ML-r2SCAN meta-GGA predicts that amorphous B2O3–SrO (47.1 mol% B2O3, 52.9 mol% SrO) (remark: a learned potential made the glass) has a static dielectric constant of 8.
ML-r2SCAN meta-GGA gives amorphous Si67Al19La14 oxide (remark: a learned potential made the glass) a static dielectric constant of 6.8.
ML-r2SCAN meta-GGA predicts that glassy Al0.56B0.44OxNy (N/(N+O) = 0.38) (remark: a learned potential made the glass) has a static dielectric constant of 7.4.
ML-r2SCAN meta-GGA predicts that amorphous Hf27Si27Al24Zn22 oxide (remark: a learned potential made the glass) has a static dielectric constant of 10.
ML-r2SCAN meta-GGA gives amorphous SiO2–Ta2O5 (71.8 mol% SiO2, 28.2 mol% Ta2O5) (remark: a learned potential made the glass) a static dielectric constant of 8.
ML-r2SCAN meta-GGA gives amorphous N50Ta43H7 (ρ = 2.346 g/cm³) (remark: a learned potential made the glass) a static dielectric constant of 18.
ML-r2SCAN meta-GGA gives amorphous Zr0.93La0.07O1.2N0.51 (remark: a learned potential made the glass) a static dielectric constant of 28.
ML-r2SCAN meta-GGA predicts that amorphous Se42Te27W24Ga7 (remark: a learned potential made the glass) has a static dielectric constant of 16.
ML-r2SCAN meta-GGA predicts that amorphous In2O3–Ga2O3–SnO2–ZnO (37.1 mol% In2O3, 24.2 mol% Ga2O3, 22.6 mol% SnO2, 16.1 mol% ZnO) (remark: a learned potential made the glass) has a static dielectric constant of 15.
ML-r2SCAN meta-GGA predicts that amorphous Nb2O5–HfO2 (51.5 mol% Nb2O5, 48.5 mol% HfO2) (remark: a learned potential made the glass) has a static dielectric constant of 21.
ML-r2SCAN meta-GGA gives amorphous SiO2–P2O5–B2O3–SrO (82.7 mol% SiO2, 8.4 mol% P2O5, 3.4 mol% B2O3, 5.6 mol% SrO) (remark: a learned potential made the glass) a static dielectric constant of 4.4.
ML-r2SCAN meta-GGA predicts that amorphous Si0.76W0.14Al0.1O1.68N0.27 (remark: a learned potential made the glass) has a static dielectric constant of 5.4.
ML-r2SCAN meta-GGA gives amorphous Hf64Al36 oxynitride with 30% N (remark: a learned potential made the glass) a static dielectric constant of 18.
ML-r2SCAN meta-GGA predicts that amorphous Se55Ge28S17 (remark: a learned potential made the glass) has a static dielectric constant of 7.1.
ML-r2SCAN meta-GGA gives amorphous Ni98Zr2 oxide (remark: a learned potential made the glass) a static dielectric constant of 13.
ML-r2SCAN meta-GGA gives amorphous Fe65Te29As6 (remark: a learned potential made the glass) a static dielectric constant of 18.
ML-r2SCAN meta-GGA predicts that amorphous Al79Sc21 oxynitride with 8% N (remark: a learned potential made the glass) has a static dielectric constant of 11.
ML-r2SCAN meta-GGA predicts that amorphous TiO2–La2O3–ZrO2–SiO2 (51.6 mol% TiO2, 25.8 mol% La2O3, 13.8 mol% ZrO2, 8.8 mol% SiO2) (remark: a learned potential made the glass) has a static dielectric constant of 23.
ML-r2SCAN meta-GGA predicts that amorphous Zr44Si30Ta26 oxide (remark: a learned potential made the glass) has a static dielectric constant of 14.
ML-r2SCAN meta-GGA gives amorphous B42C8H4N46 (ρ = 3.013 g/cm³) (remark: a learned potential made the glass) a static dielectric constant of 8.
ML-r2SCAN meta-GGA gives amorphous S56Ge30Si14 (remark: a learned potential made the glass) a static dielectric constant of 11.
ML-r2SCAN meta-GGA predicts that amorphous TiO2–BaO–MgO (66 mol% TiO2, 22 mol% BaO, 12 mol% MgO) (remark: a learned potential made the glass) has a static dielectric constant of 21.
ML-r2SCAN meta-GGA gives amorphous HfO2-TiO2-SiO2 (molar ratio 44:31:25) (remark: a learned potential made the glass) a static dielectric constant of 15.
ML-r2SCAN meta-GGA predicts that amorphous Se75Mg17Sb8 (remark: a learned potential made the glass) has a static dielectric constant of 13.